Machine-learned estimates follow: all values approximate what the named method would give, and none is a calculation or measurement. Some random noise has been added.

This section concerns the CuPd(110)/rock salt-type VN(001) interface with 1.2e15 O atoms per square centimetre (remark: not checked against measurements), whose relaxed work of separation (cost per unit area of detaching the film, with the impurity on the more favourable face) in estimated r2SCAN is 0.3 J/m².
The estimated r2SCAN functional places the work of separation for the Cd(0001)/B-ended ScB2(11-21) (aluminium diboride structure) junction incorporating Cl impurities at 1.2e15 cm⁻² (remark: not checked against measurements) at 1.0 J/m2.
Within estimated r2SCAN+rVV10, the relaxed interfacial work of separation for Ni(001) bonded to CaF2(111) (fluorite structure) with an amount of C equivalent to 0.60 ML in between (remark: this method failed a lab check: a work of adhesion's change between two substrates) comes to 0.6 J/m2.
The value we adopt for the estimated r2SCAN work of separation (relaxed separated slabs minus the joined interface, per unit area, with the impurity on its preferred side) of the interface between Pt(001) and O-ended delafossite-type PdCoO2(0001) containing B at a dose of 1.2e15 cm^-2 (remark: not checked against measurements) is 2.97 J/m².
In estimated r2SCAN, the work of separation associated with Bi(0001)/B-ended aluminium diboride-type ZrB2(0001) with an amount of P equivalent to 1 ML between film and substrate (remark: not checked against measurements) is 0.27 J/m².
The estimated r2SCAN data give the impurity-modified work of separation for an interface holding P at 5.8 atoms per nm² between Cr(110) and sinoite-type Si2N2O(010) (remark: not checked against measurements) as 0.9 J/m².
Note that the estimated r2SCAN+rVV10 relaxed work of separation (cost per unit area of detaching the film, with the impurity on the more favourable face) for an overlayer of Be(0001) on KBr(110) (rock salt structure) with 5.0 atoms of B per square nanometre at the buried interface (remark: this method failed a lab check: a work of adhesion's change between two substrates) is 0.4 J/m².
In this work, the work of separation after relaxation for a layer of TiN(001) on a substrate of anti-CdI2-type Ta2C(01-12) with 8.8e14 atoms/cm² of C sandwiched between them (remark: this method has passed no lab check, and failed one on pairs that react) at the estimated r2SCAN+rVV10 level is about 1.22 J/m².
The estimated r2SCAN relaxed adhesion energy (work per area to split the interface, minimized over which surface keeps the impurity) for the CuAu(101)/cuprite-type Cu2O(111) interface with Mn at a coverage of 0.25 ML (remark: not checked against measurements) is about 2.0 J/m².
In the estimated r2SCAN description of an interface holding 6.3 atoms/nm² of B between W(110) and Ti-ended Ti5Si3(0001) (Mn5Si3 structure) (remark: not checked against measurements), the separation energy per unit area (after relaxation, impurity kept on the side that minimizes the energy) is about 4.75 J/m2.
The value we adopt for the estimated r2SCAN+rVV10 relaxed work of separation of rock salt-type HfC(110) covered first with 1.1e15 atoms/cm² of F and then with Al(001) (remark: this method has passed no lab check, and failed one on pairs that react) is 3.6 J/m².
For a system consisting of the In(101)/rock salt-type LiF(001) boundary decorated with Mg at 2/3 monolayer coverage (remark: not checked against measurements), the estimated r2SCAN relaxed work of separation (impurity left on the energetically preferred surface) is about 0.5 J/m².
[estimated r2SCAN] The relaxed adhesion energy (work per area to split the interface, minimized over which surface keeps the impurity) for Au(001) bonded to scheelite-type HfGeO4(001) with 5.1e14 H atoms per square centimetre in between (remark: not checked against measurements) is 0.1 J/m².
System: an interface holding Al at a coverage of 0.55 ML between Au(001) and V-ended aluminium diboride-type VB2(0001) (remark: this method has passed no lab check, and failed one on pairs that react); functional: estimated r2SCAN+rVV10; relaxed work of separation: 3.8 J/m2.
The estimated r2SCAN result for the relaxed separation energy per unit area of bixbyite-type In2O3(110) covered first with Si impurities at 1.2e15 cm⁻² and then with Bi(0001) (remark: not checked against measurements) is 0.5 J/m2.
Estimated r2SCAN puts the impurity-modified work of separation for an overlayer of Ag(111) on Mo-ended A15-type Mo3Si(001) with a sheet density of 9.8e14 F atoms per cm² at the buried interface (remark: not checked against measurements) at about 0.3 J/m².
The estimated r2SCAN+rVV10 data give the relaxed work of separation for Pd(001) bonded to IrO2(110) (rutile structure) with Mg at an areal density of 8.0 nm^-2 in between (remark: this method has passed no lab check, and failed one on pairs that react) as about 3.0 J/m².
